# Surrogate-model predictions for possibly hypothetical materials

| Formula | Symmetry | System | Method | Remark | Result |
|---|---|---|---|---|---|
| Ti4VCr5Si3B4 | P1 | - | ML-r2SCAN, quasi-harmonic to first order | - | mean linear thermal expansion coefficient at 300 K from r2SCAN 7 ppm/°C |
| Mo2C on Ga2AsP(001) | - | - | ML-DFT-r2SCAN | - | interfacial energy per unit area (γ_int) 1.6 J m⁻² |
| Ru dissolved in Al at 550 K | - | - | ML-DFT-r2SCAN | - | intergranular segregation free energy -0.5 eV |
| Ca5Ga2Ir4Rh | I4 | - | ML-r2SCAN+rVV10 | - | bulk modulus K 91 GPa |
| C7H8Br2O | P21 | - | ML-r2SCAN+rVV10 | - | conduction-band effective mass 4 m₀ |
| ScYCr2Al2 | P-3m1 | - | ML-DFT-r2SCAN | - | bulk modulus K 75 GPa |
| TiRuGa | I4mm | - | ML-DFT-r2SCAN | - | Drude plasma frequency 2.8 eV |
| Si0.58B0.27Ge0.15O1.865 glass | - | - | ML-r2SCAN+rVV10 | a learned potential made the glass | tensile modulus 48 GPa |
| Rb2IF7 | C2/c | (10-1) surface, from the bulk band edges | ML-DFT-r2SCAN | - | VBM depth below vacuum 7.2 eV |
| K2YHfAu4 | P4/mmm | - | ML-DFT-r2SCAN | - | shear modulus μ 19 GPa |
| Ta4NiGa | Pbam | - | ML-DFT-HSE06 | - | predicted bandgap 0.0 eV |
| gallium arsenide/AlAs1−xSbx (x = 0.8125) heterojunction on a (001) InP substrate | - | - | ML-HSE06 with spin–orbit coupling | this method failed a lab check | hole barrier from GaAs into AlAs0.1875Sb0.8125 -0.1 eV |